| Formula | Symmetry | System | Theory | Remark | Result |
|---|---|---|---|---|---|
| Cd2MnSb | Fm-3m | (110) surface | ML-DFT (r2SCAN) | - | DFT-r2SCAN HCOO adsorption energy -1.71 eV |
| monolayer SnSe on TiN(110) | - | - | ML-r2SCAN+rVV10 with HSE06 band edges | this method failed a lab check | Schottky barrier height for electrons 0.80 eV |
| BeF2 | C2/m | - | ML-r2SCAN+rVV10 | - | heat of formation -3.50 eV atom⁻¹ |
| Sr0.5Pb0.5Zr0.25Sn0.75O3/KNb0.25Ta0.75O3 grown on NdScO3(001) | - | - | an ML model of a dielectric-dependent hybrid + spin-orbit coupling | this method failed a lab check | conduction-band offset (KTa0.75Nb0.25O3 minus Sr0.5Pb0.5Zr0.25Sn0.75O3) -1.46 eV |
| MgThBaTe2Se2 | P1 | - | ML-r2SCAN+rVV10 | - | heat of formation -1.74 eV atom⁻¹ |
| Al0.25In0.75P/CdSe grown on GaP(001) | - | - | ML-HSE06 + spin-orbit coupling | this method failed a lab check | valence-band offset (In0.75Al0.25P minus CdSe) 0.09 eV |
| Tb7Cu3Te12 | P31m | substitutional fluorine impurity at the tellurium site (F_{Te}), in the growth that favours it most | ML-r2SCAN with HSE06 band edges | further charges may be stable | formation energy with the Fermi level at midgap 1.78 eV |
| AcSc4Mo3W4N13 | P-4m2 | - | ML-r2SCAN, quasi-harmonic to first order | - | r2SCAN-calculated average linear thermal expansivity at T = 300 K 5.6 ppm/°C |
| In0.5625Al0.4375As0.375Sb0.625/In0.5Ga0.5Sb on GaAs(001) | - | - | ML-HSE06 + spin-orbit coupling | this method failed a lab check | valence-band offset (In0.5625Al0.4375As0.375Sb0.625 minus In0.5Ga0.5Sb) -0.51 eV |
| La6CoCu2Ni | P1 | - | ML-r2SCAN+rVV10 | - | heat of formation -0.07 eV atom⁻¹ |
| Zr4Ga3Ni2Ir | Cmmm | (110) slab | ML-DFT (r2SCAN) | - | electron work function 3.78 eV |
| MgZnSi2As4 | I-4 | - | ML-r2SCANh | without LO-TO splitting | maximum zone-center phonon frequency (no LO-TO splitting) 404 cm⁻¹ |